The following values are all machine-learning estimates of the named functional's results, rather than calculations or measurements. Some random noise has been added.

For a complex of substitutional La and Mo at an interstitial site at nearest-neighbour separation in germanium, the estimated HSE06 neutral-pair binding energy (positive when the pair is more stable than its separate neutral parts) is 2.1 eV.
For the Cd-on-Si substitution paired with substitutional O at nearest-neighbour distance in silicon, the defect-pair binding energy (all species neutral, positive for attraction) expected from estimated HSE06 is about 2.3 eV.
We report the estimated HSE06 incremental interstitial binding energy for one Cl atom in an interstitial position attached to a vacancy with three Bi on neighbouring lattice sites in silicon (remark: all defects neutral) as about 2.2 eV.
Property: neutral binding energy (referenced to the two isolated neutral defects, positive if pairing is favoured); system: germanium with substitutional W sitting right next to W at a site normally held by Ge; estimated HSE06 value: 1.54 eV.
System: a single Mn interstitial and substitutional H on the Si site side by side in SiGe, ordered as zinc blende (the real alloy is random) (remark: all defects neutral); functional: estimated HSE06; pairwise binding energy: 2.6 eV.
In this work, the neutral-pair binding energy (positive when the pair is more stable than its separate neutral parts) for F at an interstitial site paired with S at an interstitial site at nearest-neighbour distance in Ge (Fd-3m) at the estimated HSE06 level is about 0.66 eV.
The estimated HSE06 functional places the interstitial-to-cluster binding energy for a single W interstitial attached to the vacancy-centred Be2V cluster in Ge (Fd-3m) (remark: all defects neutral) at about 2.40 eV.
We consider Si (Fd-3m) with the Mo interstitial sitting right next to one Hf atom in an interstitial position (remark: all defects neutral), for which the estimated HSE06 defect-pair binding energy is 1.4 eV.
For the vacancy-centred BeCV cluster in Ge (Fd-3m) (remark: all defects neutral), the estimated HSE06 total cluster binding energy is 0.8 eV.
